Machine-learning estimates, not calculations

o-HfO₂ (Pca2₁), C-Cd pair (CO–CdHf); ML-estimated HSE; E_bind (energy cost of separating the pair) for C_O⁶⁺ + Cd_Hf²⁻ → (C_O-Cd_Hf)⁴⁺: 3.49 eV